crystal & symmetry & case & method & result \\
\hline
Co2Cu3NiO12V3(010) & C222 & - & ML-r2SCAN meta-GGA & E_ads of H2O (r2SCAN) -1.0 eV \\
CaCuMnSe4Zn(110) & Pc & - & ML-r2SCAN meta-GGA & E_ads(H) from r2SCAN 0.2 eV \\
C3Hf5Si2(0001) & R-3m & - & ML-RPBE & E_ads of CH3 (RPBE) -0.5 eV \\
Ge2Pt4Sb3Se3(10-2) & P2_1 & - & an ML model of the study of adsorption in HSE06+D4 (starting from r²SCAN's structures) & ΔE_ads(OH) at the HSE06-D4 level 0.0 eV \\
Ac7Au8H8InSb8(10-1) & P1 & - & ML-RPBE & adsorption energy of atomic oxygen at the GGA-RPBE level -0.6 eV \\
Sc2Zr3NbN6 & C2/m & (20-1) surface & ML-BEEF-vdW, on RPBE's structures & BEEF-vdW hydrogen adsorption energy E_ads -0.2 eV \\
InTi2(001) & I4/mmm & - & ML-RPBE & adsorption energy of atomic hydrogen at the GGA-RPBE level -0.6 eV \\
MoSm2(210) & Amm2 & - & ML-r2SCAN meta-GGA & E_ads(F) from r2SCAN -3.1 eV \\
Ga8Mn9S20(01-12) & P3m1 & - & ML-BEEF-vdW, on RPBE's structures & BEEF-vdW hydrogen adsorption energy E_ads 0.0 eV \\
AlCTi2(0001) & P6_3/mmc & - & ML-RPBE & adsorption energy of atomic hydrogen at the GGA-RPBE level -1.3 eV \\
C2NV3(10-14) & P-3m1 & - & ML-RPBE & adsorption energy of atomic carbon at the GGA-RPBE level 2.8 eV \\
C2TaY(01-15) & R-3m & - & an ML model of the study of adsorption in HSE06 (starting from r²SCAN's structures) & energy of fluorine adsorption with the Heyd–Scuseria–Ernzerhof (HSE06) functional -1.5 eV \\
Li2SSe2Sn(010) & Cmc2_1 & - & ML-RPBE & E_ads of CH3 (RPBE) 1.1 eV \\
Cu3Ni(110) & Pm-3m & - & ML-BEEF-vdW, on RPBE's structures & BEEF-vdW hydrogen adsorption energy E_ads -0.3 eV \\
Re2Ag2BO & Pnma & (012) surface & an ML model of the study of adsorption in HSE06 (starting from r²SCAN's structures) & energy of sulfur adsorption with the Heyd–Scuseria–Ernzerhof (HSE06) functional -1.9 eV \\
Pd2ZnAl2 & P4/mbm & (201) surface & ML-RPBE & adsorption energy of atomic hydrogen at the GGA-RPBE level -0.1 eV \\